Estimated by a model fitted to DFT

baddeleyite-type HfO2, arsenic atom occupying an oxygen lattice site next to nickel in an interstitial position / estimated HSE06 / binding energy (positive if they attract) (between neutral defects) 1.93 eV
ordered Hf0.5Zr0.5O2 [Pc], barium atom occupying a zirconium lattice site next to a phosphorus atom occupying a zirconium lattice site, modeled as an ordered alloy / ML-predicted HSE06 / binding energy (positive if they attract) (between neutral defects) 4.27 eV